Rough figures, taken from calculations and perturbed at random.

The value we adopt for the approximate r²SCAN (Ansatz, relaxing) per-defect segregation energy of a Σ27(115) copper grain boundary with carbon segregated to interstitial position 1 and sulfur to the spacious substitutional position is about 0.0 eV.
Density functional theory with approximate LDA (VASP, on a learned potential's structure, mesh ang: 32) puts the per-defect segregation energy for the Ru (31-40) grain boundary with O at interstitial site 1 at about -2.1 eV.
In the approximate LDA (Quantum ESPRESSO, on a learned potential's structure) description of the Ru (21-30) grain boundary with S at interstitial site 1, the per-defect segregation energy is -2.8 eV.
The approximate r2SCAN per-defect segregation energy for the Ru (31-40) grain boundary with substitutional O at the tight site is -1.4 eV.
The approximate r²SCAN (Ansatz, on a learned potential's structure, mesh ang: 24) functional places the per-defect segregation energy for a Σ3(112) grain boundary in Cu with S for its roomy atom at about 0.15 eV.
What does approximate r²SCAN (Ansatz, on a learned potential's structure, coarse mesh) give for the per-defect segregation energy of a Σ5(310) grain boundary in Mo with a vacancy at the tight site? -3.21 eV.
